Estimates for ideal, clean interfaces

Q: What does ML-predicted r²SCAN+rVV10 give for a film of Zr₅Te₄(110) on BaPd(111)?
A: The ideal work of separation (W_sep) is 1.04 J/m2.